Estimated by a model fitted to DFT

Task: estimate the ML-HSE06 result for Ta replacing an Al atom beside substitutional N on the O sublattice in α-Al2O3 in R-3c.
Answer: binding energy, neutral complex from neutral partners 4.08 eV

Q: What does estimated hybrid DFT (HSE06) give for substitutional vanadium paired with substitutional Mg in diamond (C)?
A: The binding energy (positive means attraction) for n-type limit, E<sub>F</sub> = E<sub>c</sub> is 0.62 eV.

Task: estimate the surrogate HSE06 result for the nearest-neighbour pair of Zn at a site normally held by Ge and Ga at a site normally held by Ge in diamond-cubic Ge.
Answer: binding energy with the Fermi level at mid-gap -0.75 eV

Q: What does ML-estimated HSE06 give for the B_Zr-Br_O complex in HfZrO4 in Pc (an ordered alloy)?
A: The stabilization energy of the pair in B_Zr(-1) + Br_O(-1) → B_Zr–Br_O(-2) is 1.89 eV.

Q: What does ML-HSE06 give for the nearest-neighbour pair of a single Be atom replacing Hf and Ni occupying one Hf site in m-HfO2?
A: The binding energy (attraction positive) for Be_Hf(-1) + Ni_Hf(0) → Be_Hf–Ni_Hf(-1) is 1.16 eV.

Q: What does estimated HSE06 give for Cu on B's site next to Na on B's site in hexagonal BN?
A: The binding energy (positive if they attract) (between neutral defects) is 1.91 eV.

Task: estimate the ML-HSE06 result for a single In atom replacing Ga paired with the N interstitial at nearest-neighbour distance in beta-Ga2O3 in C2/m.
Answer: binding energy (attraction positive) for In_Ga(0) + N_i(+1) → In_Ga–N_i(+1) -0.11 eV

Task: estimate the surrogate HSE06 result for substitutional Fe on the Hf sublattice paired with a Sn atom occupying a Si site in HfSiO4 in I41/amd.
Answer: fixed-charge binding energy (q = -1) 0.22 eV

Q: What does ML-estimated HSE06 give for the nearest-neighbour configuration of Ga on the Cd sublattice and Zr substituting for Cd in zinc-blende CdTe?
A: The binding energy (positive if they attract) (Ga_Cd(+1) + Zr_Cd(+2) → Ga_Cd–Zr_Cd(+3)) is -0.44 eV.

Task: estimate the estimated HSE06 result for an extra Co atom between lattice sites immediately neighbouring one S atom in place of a host O atom in rock-salt MgO.
Answer: binding energy, neutral complex from neutral partners 0.35 eV

Task: estimate the ML-HSE06 result for K on Sc's site next to interstitial Mn in cubic Sc2O3 in Ia-3.
Answer: binding energy for all-neutral constituents 5.35 eV

Q: What does estimated HSE06 give for the Al_Ga-Sr_Zn complex in crystalline InGaZnO4, with Ga and Zn ordered in rows?
A: The fixed-charge binding energy (q = +1) is 0.06 eV.